* Pt4Y3Ge6 in P21/m: ML-r²SCAN sunlight absorbed by an opaque piece 45.3 %
* Ag8InAlPo10 in I-4: ML-r2SCAN+rVV10 interband ε2 (5 eV) 7.01
* IrSr3 in Cmcm: ML-r2SCAN+rVV10 transverse sound speed 1.62 km/s
* YZr3Sn8 in C2/m: ML-r²SCAN transverse sound speed 2.62 km/s
* ZnTiZrMg in P4mm: ML-r²SCAN interband ε2 (1.5 eV) 34.7
* DyYBi6I8O8 in P4mm: ML-r2SCAN+rVV10 distance to the next conduction band 0.50 eV
* TcNb3Si8 in Pca21: ML-r²SCAN longitudinal sound speed 8.13 km/s
* Al3IrBa(110) slab in Imma: ML-r²SCAN tensile surface stress averaged over directions 0.73 N/m
* MnCo3NiO8 in C2: ML-r2SCAN+U shifted to the HSE06 gap birefringence at 589 nm 0.40
* W3NiY8 in P63mc: ML-r²SCAN cohesive energy 5.08 eV/atom
* Al3Au2Ca2 in C2/m: ML-r²SCAN elastic constant (C12) 44 GPa
* CdFe2F6 in P42/mnm: ML-r2SCAN+U distance to the next valence band of its spin 0.003 eV